Surrogate-model predictions

## TiGa$_3$ (112) [I4/mmm] with an YSe (100) [Fm-3m] overlayer
ML-predicted r2SCAN+rVV10 results
work of separation: 1.36 J/m2

## RuAl (100) [Pm-3m] with a TaTe$_4$ (100) [P4/mcc] overlayer
ML-predicted r2SCAN+rVV10 results
work of separation: 3.4 J/m2

## P-3m1 CaMg2Bi2(10-11) on I4/mmm RbAgO(110)
ML-predicted r2SCAN+rVV10 results
work of separation: 0.61 J/m2

## Pb (001) deposited on TaN (10−11) (ε-TaN type)
ML-predicted r2SCAN+rVV10 results
remark: this method has passed no lab check, and failed one on pairs that react
work of separation: 1.39 J/m2